ML estimates for real and hypothetical materials (not calculations)

At the ML-r²SCAN level, Cu5Zr4 (P1) shows a K0 of 127 GPa.